Properties predicted by machine learning for real and hypothetical materials (not first-principles results)

With ML-r2SCAN+rVV10, we obtain for triclinic C₂₀H₁₂Cd₃N₂O₁₂ [P1̄, no. 2] an estimated smallest direct band-gap energy Eg,dir of 2.98 eV.
Calculations on C7H5Cl2PO2 [P212121] with ML-HSE06 yield an estimated smallest direct band-gap energy Eg,dir of 4.81 eV.
Calculations on monoclinic Hf₃OS₅ [Cm, no. 8] with ML-r2SCAN+rVV10 yield an estimated smallest direct band-gap energy Eg,dir of 1.72 eV.
With ML-HSE06, we obtain for Sr6ZnCo5Ge6O24 [P1] an estimated smallest direct band-gap energy Eg,dir of 3.54 eV.